ML estimates for real and hypothetical materials (not first-principles results)

1. Pt₂Co₄Ga₄In₂Ta₆Hf₃ in I4/mmm, #139, (110)-oriented surface: ML-r²SCAN workfunction 4.23 eV
2. Ca4Mn3O3(NbO3)3(CO3) in P63: ML-r2SCAN+U and HSE06 εs 17.6
3. BaCa2Cu6Ge3S12 in R-3: an ML model of an optimally tuned hybrid with spin-orbit coupling estimated bandgap 2.74 eV
4. Sr3Ni6In2 in P1: ML-r²SCAN estimated bandgap 0.00 eV
5. amorphous SiBON (22.2 at.% Si, 18.2 at.% B, 35.1 at.% O and 24.4 at.% N): ML-r2SCAN+rVV10 (remark: a learned potential made the glass) material density 2.28 g/cc
6. amorphous AlLaHfON (18.6 at.% Al, 11.3 at.% La, 10.5 at.% Hf, 46.4 at.% O and 13.1 at.% N): ML-r²SCAN (remark: a learned potential made the glass) zero-frequency dielectric constant 17.1
7. 1L Bi₂Se₃ in contact with NiSi₂(110): ML-r2SCAN+rVV10 with HSE06 band edges (remark: this method failed a lab check) n-type barrier height -0.69 eV
8. Al2S3 in Pbcn, (110) surface: ML-r²SCAN E_vac − E_VBM 6.76 eV
9. ZrFe2V2B6 in Cmmm: ML-r²SCAN ΔHf -0.68 eV per atom
10. amorphous AlSrON (42.3 at.% Al, 1.3 at.% Sr, 39.4 at.% O and 16.9 at.% N): ML-r2SCAN+rVV10 (remark: a learned potential made the glass) material density 3.16 g/cc
11. Co₂Si on InP(110): ML-r²SCAN interfacial energy 1.37 J m⁻²
12. K3DySi2O7 in P63/mcm: ML-r²SCAN shear modulus μ 43.4 GPa